Crystal & Symmetry & System & Theory & Remark & Result \\
\hline
GaGeO3 & P-31m & N_{O}, in the growth limit that most favours this defect & ML-r2SCAN with HSE06 band edges & further charges may be stable & formation energy ΔEf with the Fermi level at the center of the bandgap 2.8 eV \\
Al2SbP & P-4m2 & P vacancy, in the growth that favours it most & ML-r2SCAN+rVV10 with HSE06 band edges & further charges may be stable & formation energy ΔEf with the Fermi level at the center of the bandgap 2.6 eV \\
Al2Ba3F12 & Pnnm & Ag_{i}, in the growth limit that most favours this defect & ML-r2SCAN with HSE06 band edges & further charges may be stable & formation energy ΔEf with the Fermi level at the center of the bandgap 2.4 eV \\
ZnS & F-43m & Eu_{Zn}, in the growth limit that most favours this defect & ML-r2SCAN with HSE06 band edges & further charges may be stable & formation energy ΔEf with the Fermi level at the center of the bandgap 1.9 eV \\
K9Y3As6PbSeS24 & C2/c & Fe_{i} & an ML model of the study of a defect (r2SCAN+rVV10, against HSE06's band edges) & further charges may be stable & ΔHf of the defect at EF = E_VBM + Eg/2 in its most favorable growth limit 2.0 eV \\
Zn2MgTe3 & Cc & Al_{Mg}, in the growth limit that most favours this defect & ML-r2SCAN+rVV10 with HSE06 band edges & further charges may be stable & formation energy ΔEf with the Fermi level at the center of the bandgap 0.2 eV \\
CdCu2SiTe2Se2 & Fmm2 & substitutional vanadium impurity at the Si site, in the growth limit that most favours this defect & ML-r2SCAN+rVV10 with HSE06 band edges & further charges may be stable & formation energy ΔEf with the Fermi level at the center of the bandgap 1.1 eV \\
Ga3O7P & R3m & Cu_{i}, in the growth limit that most favours this defect & ML-r2SCAN with HSE06 band edges & further charges may be stable & formation energy ΔEf with the Fermi level at the center of the bandgap 1.8 eV \\
HfEr2S5 & Pnma & P_{S}, in the growth limit that most favours this defect & ML-r2SCAN with HSE06 band edges & further charges may be stable & formation energy ΔEf with the Fermi level at the center of the bandgap 1.3 eV \\
Y2Ba3O6 & I4/mmm & As_{i} & an ML model of the study of a defect (r2SCAN, against HSE06's band edges) & further charges may be stable & ΔHf of the defect at EF = E_VBM + Eg/2 in its most favorable growth limit 2.2 eV \\
MgBa2SeO6 & Fm-3m & Mg_{Ba}, in the growth limit that most favours this defect & ML-r2SCAN with HSE06 band edges & further charges may be stable & formation energy ΔEf with the Fermi level at the center of the bandgap 2.2 eV \\
Ca2Mg2GeSi & P4mm & Dy on Ca's site, in the growth that favours it most & ML-r2SCAN with HSE06 band edges & further charges may be stable & formation energy ΔEf with the Fermi level at the center of the bandgap 0.3 eV \\
VSe2O6 & P4cc & C on O's site, in the growth that favours it most & ML-r2SCAN with HSE06 band edges & further charges may be stable & formation energy ΔEf with the Fermi level at the center of the bandgap 5.3 eV \\
Cr2MgS4 & P-3m1 & Cr_{Mg}, in the growth limit that most favours this defect & ML-r2SCAN+rVV10 with HSE06 band edges & further charges may be stable & formation energy ΔEf with the Fermi level at the center of the bandgap -0.1 eV \\
MgC20N2F28 & P-1 & Ni on Mg's site & an ML model of the study of a defect (r2SCAN+rVV10, against HSE06's band edges) & further charges may be stable & ΔHf of the defect at EF = E_VBM + Eg/2 in its most favorable growth limit 0.0 eV \\
CaMgGe2As4 & I-4 & Ca_{Mg}, in the growth limit that most favours this defect & ML-r2SCAN with HSE06 band edges & further charges may be stable & formation energy ΔEf with the Fermi level at the center of the bandgap 0.8 eV \\
MgTeO3 & P-31c & v_{O}, in the growth limit that most favours this defect & ML-r2SCAN with HSE06 band edges & further charges may be stable & formation energy ΔEf with the Fermi level at the center of the bandgap 1.9 eV \\
LaSb5O12 & R-3m & H_{i}, in the growth limit that most favours this defect & ML-r2SCAN with HSE06 band edges & further charges may be stable & formation energy ΔEf with the Fermi level at the center of the bandgap 0.6 eV \\
Sc2CdS4 thiospinel & - & As_{S}, in the growth limit that most favours this defect & ML-r2SCAN with HSE06 band edges & further charges may be stable & formation energy ΔEf with the Fermi level at the center of the bandgap 1.7 eV \\
AlSiSb & Pbca & Sb vacancy, in the growth that favours it most & ML-r2SCAN with HSE06 band edges & further charges may be stable & formation energy ΔEf with the Fermi level at the center of the bandgap 2.9 eV \\
Sn2PtRuTa2 & I-42d & Sb_{Sn}, in the growth limit that most favours this defect & ML-r2SCAN with HSE06 band edges & further charges may be stable & formation energy ΔEf with the Fermi level at the center of the bandgap 0.1 eV \\
AgCaAs & Pnma & Ca_{Ag}, in the growth limit that most favours this defect & ML-r2SCAN with HSE06 band edges & further charges may be stable & formation energy ΔEf with the Fermi level at the center of the bandgap 1.5 eV \\
Ag2SiTe3 & Cmc2_1 & Cl_{i} & an ML model of the study of a defect (r2SCAN, against HSE06's band edges) & further charges may be stable & ΔHf of the defect at EF = E_VBM + Eg/2 in its most favorable growth limit 1.4 eV \\
TiSr2O4 & I4/mmm & H_{i}, in the growth limit that most favours this defect & ML-r2SCAN with HSE06 band edges & further charges may be stable & formation energy ΔEf with the Fermi level at the center of the bandgap 0.1 eV \\
Ca3Ge2As4 & P2_1/c & Se_{As}, in the growth limit that most favours this defect & ML-r2SCAN with HSE06 band edges & further charges may be stable & formation energy ΔEf with the Fermi level at the center of the bandgap 0.8 eV \\
ordered Sr0.2Ca0.8O & C2/m & Pt_{Ca}, in the growth limit that most favours this defect & ML-r2SCAN with HSE06 band edges & further charges may be stable & formation energy ΔEf with the Fermi level at the center of the bandgap 1.8 eV \\
ordered BeGe0.5Si0.5P2 & I-4 & v_{Ge}, in the growth limit that most favours this defect & ML-r2SCAN with HSE06 band edges & further charges may be stable & formation energy ΔEf with the Fermi level at the center of the bandgap 2.7 eV \\
C6O2F4 & P2_1/c & Mg_{C} & an ML model of the study of a defect (r2SCAN+rVV10, against HSE06's band edges) & further charges may be stable & ΔHf of the defect at EF = E_VBM + Eg/2 in its most favorable growth limit 3.8 eV \\
mullite-type Al4Bi2O9 & - & Si_{O} & an ML model of the study of a defect (r2SCAN, against HSE06's band edges) & further charges may be stable & ΔHf of the defect at EF = E_VBM + Eg/2 in its most favorable growth limit 6.8 eV \\
AgGaTeSe & Cc & Sr on Ag's site, in the growth that favours it most & ML-r2SCAN+rVV10 with HSE06 band edges & further charges may be stable & formation energy ΔEf with the Fermi level at the center of the bandgap 1.6 eV \\
U3MgRb4O12 & Im-3m & Ni_{Mg} & an ML model of the study of a defect (r2SCAN, against HSE06's band edges, with one trapped carrier's self-interaction removed) & further charges may be stable & ΔHf of the defect at EF = E_VBM + Eg/2 in its most favorable growth limit 0.2 eV \\
InBe2AgTe4 & Pmn2_1 & Na_{Be} & an ML model of the study of a defect (r2SCAN, against HSE06's band edges) & further charges may be stable & ΔHf of the defect at EF = E_VBM + Eg/2 in its most favorable growth limit 0.3 eV \\